Neural-network predictions for known or invented materials (not calculations):

Calculations on a Ga0.875In0.125N/Zn0.875Mg0.125O heterostructure on a (10−10) ZnO substrate with ML-HSE06 + spin-orbit coupling (remark: this method failed a lab check) yield a barrier height for electrons going from In0.125Ga0.875N to Mg0.125Zn0.875O of 0.1 eV.

Calculations on InAs0.75P0.25/InAs0.125P0.875 on InAs0.5625P0.4375(110) with ML-HSE06 + spin-orbit coupling (remark: this method failed a lab check) yield a barrier height for electrons going from InAs0.75P0.25 to InAs0.125P0.875 of 0.2 eV.

Calculations on a Ga0.375Al0.625N/Zn0.6875Mg0.3125O heterostructure on a (10−10) ZnO substrate with ML-HSE06 + spin-orbit coupling (remark: this method failed a lab check) yield a barrier height for electrons going from Al0.625Ga0.375N to Mg0.3125Zn0.6875O of -0.6 eV.

With ML-HSE06 + spin-orbit coupling, we obtain for an AlSb0.8125As0.1875/In0.3125Ga0.6875As0.875Sb0.125 heterostructure on a (001) GaSb substrate (remark: this method failed a lab check) a barrier height for electrons going from AlAs0.1875Sb0.8125 to In0.3125Ga0.6875As0.875Sb0.125 of -1.2 eV.

With ML-HSE06 + spin-orbit coupling, we obtain for a Ge0.25Si0.75/Ge0.28125Si0.71875 heterostructure on a (001) Zn0.625Cd0.375Se substrate (remark: this method failed a lab check) a barrier height for electrons going from Si0.75Ge0.25 to Si0.71875Ge0.28125 of 0.0 eV.

Calculations on a Cd0.4375Hg0.5625Se/In0.75Al0.25As0.8125Sb0.1875 heterostructure on a (001) GaSb substrate with ML-HSE06 + spin-orbit coupling (remark: this method failed a lab check) yield a barrier height for electrons going from Hg0.5625Cd0.4375Se to In0.75Al0.25As0.8125Sb0.1875 of 0.6 eV.

With ML-HSE06 + spin-orbit coupling, we obtain for a Ga0.625In0.375As/CdS heterostructure on a (110) In0.4375Al0.5625P substrate (remark: this method failed a lab check) a barrier height for electrons going from In0.375Ga0.625As to CdS of -0.2 eV.

Calculations on an AlSb0.4375As0.5625/In0.25Al0.75As0.5625Sb0.4375 heterostructure on a (001) InP substrate with ML-HSE06 + spin-orbit coupling (remark: this method failed a lab check) yield a barrier height for electrons going from AlAs0.5625Sb0.4375 to In0.25Al0.75As0.5625Sb0.4375 of 0.1 eV.

Calculations on In0.4375Ga0.5625As/In0.875Al0.125As0.25P0.75 on InAs0.5625P0.4375(001) with ML-HSE06 + spin-orbit coupling (remark: this method failed a lab check) yield a barrier height for electrons going from In0.4375Ga0.5625As to In0.875Al0.125As0.25P0.75 of 0.4 eV.

Calculations on a Sn/Ge0.375Si0.625 heterostructure on a (110) Si0.5Ge0.5 substrate with ML-HSE06 + spin-orbit coupling (remark: this method failed a lab check) yield a barrier height for electrons going from Sn to Si0.625Ge0.375 of 0.2 eV.

Calculations on an Al0.875In0.125As/InAs heterostructure on a (110) Ge substrate with ML-HSE06 + spin-orbit coupling (remark: this method failed a lab check) yield a barrier height for electrons going from In0.125Al0.875As to InAs of -0.7 eV.

With ML-HSE06 + spin-orbit coupling, we obtain for an InP0.75As0.25/GaSb0.6875As0.3125 heterostructure on a (001) InP substrate (remark: this method failed a lab check) a barrier height for electrons going from InAs0.25P0.75 to GaAs0.3125Sb0.6875 of 0.4 eV.